Learned estimates of DFT results for known or invented materials

Compound  Space group  System  Method  Remark  Result
amorphous Zr64Nb23P13  -  -  ML-r2SCAN  a learned potential made the glass  density ρ 6.7 g/cc
triclinic BaGa₂(P₂O₇)₂  P-1  -  ML-r2SCAN  -  hole mass 5 mₑ
trigonal HgAl₂S₃  P-3m1  (01-12) facet  ML-RPBE  -  OH adsorption energy (RPBE) -0.1 eV
In0.125Ga0.875As0.125Sb0.875/In0.8125Ga0.1875As0.75P0.25 on InP(001)  -  -  ML-HSE06 with spin–orbit coupling  this method failed a lab check  Ec(In₀.₈₁₂₅Ga₀.₁₈₇₅As₀.₇₅P₀.₂₅) - Ec(In₀.₁₂₅Ga₀.₈₇₅As₀.₁₂₅Sb₀.₈₇₅) -0.7 eV
trigonal SrPdSbO₆  P312  -  ML-r2SCAN  without LO-TO splitting  top zone-centre optical mode 643 cm⁻¹
Mg2AuO2Cl  R-3m  -  ML-r2SCAN  -  predicted bandgap 2.2 eV
tetragonal DyCu₇Au₄  P4/mmm  (113) facet  ML-r2SCAN  -  energy of adsorption of CH₃ (r²SCAN meta-GGA) 0.4 eV
CuInS₂ (101) with a cubic ZrO₂ (110) overlayer  -  -  ML-r²SCAN+rVV10  this method failed a lab check  W_sep 1.0 J/m^2
Ni(La) alloy at 650 K  -  -  ML-r2SCAN  -  grain boundary segregation free energy -2.2 eV
AlAs (110) with a Ti₂N overlayer  -  -  ML-r2SCAN  -  areal energy density of the interface 1.3 J/m^2
RuAl(110) on In2O3(110) (bixbyite structure)  -  -  ML-r²SCAN+rVV10  this method failed a lab check  W_sep 2.0 J/m^2
TaN₀.₂₄O₂.₁₄ in contact with ML WS₂  -  -  ML-r²SCAN with hybrid band edges  a learned potential made the glass; this method failed a lab check  Ec(Ta₁O₂.₁₄N₀.₂₄) - Ec(WS₂) 0.5 eV
SnS₂ (0001)/Te (10-10) stack  -  -  ML-r²SCAN+rVV10 with HSE06 band edges  -  Ev(SnS₂) - Ev(Te) -2.2 eV
monoclinic B₂Ti₂O₇  P2₁  -  ML-r2SCAN  -  high-frequency dielectric constant 4.8
hexagonal Sc₄ZnGe₇Mo₁₂Rh₃  P-6  -  ML-r2SCAN  -  intrinsic resistivity at 300 K 132 micro-ohm cm
orthorhombic Cs₃HgN₂₀  Cmmm  -  ML-HSE06  -  predicted bandgap 1.8 eV
amorphous Hf53Pt30Y17 oxynitride with 50% N  -  -  ML-r2SCAN  a learned potential made the glass  static dielectric constant ε0 24
monoclinic Hf₂NbHgB₄  C2/m  (001) facet  ML-r2SCAN  -  surface energy per unit area 1.0 J/m^2
orthorhombic Gd₃Rh₄Si₄  Immm  (107) facet  ML-r²SCAN+rVV10  -  work function Φ 3.9 eV
β-In₀.₅Al₁.₅O₃/β-Ga₁.₇₅In₀.₂₅O₃ heterostructure, (001) orientation, at the in-plane lattice constant of β-Al₁.₅In₀.₂₅Ga₀.₂₅O₃  -  -  an ML model of a dielectric-dependent hybrid with spin–orbit coupling  this method failed a lab check  Ev(β-Al₁.₅In₀.₅O₃) - Ev(β-In₀.₂₅Ga₁.₇₅O₃) -0.3 eV
orthorhombic ZrSc₆MnAl₁₂Cu₁₇Ni  Pmmm  -  ML-r2SCAN  -  bulk modulus B0 121 GPa
cubic LaPd₆USe₄Te₄  P23  (110) facet  ML-r2SCAN  -  S adsorption energy (r2SCAN) -0.9 eV
HfZr2GaP  P4/mmm  -  ML-r2SCAN  -  plasma frequency ωp 3.4 eV
hexagonal WSi₃  P6₃/mmc  silicon vacancy hopping, path: the easiest  ML-r²SCAN on a learned potential's paths  -  migration energy 0.5 eV